Estimated by a model fitted to DFT

1. HfO2 in Pca21, As on O's site next to Mg on Hf's site: ML-predicted hybrid DFT (HSE06) (remark: shallow levels aren't counted) (3+/+) level relative to the valence band maximum 2.29 eV